Within ML-r²SCAN+rVV10, the NbC(100)/MoSi2N4 monolayer contact is found to have an unrelaxed separation energy per unit area of 0.46 J m-2.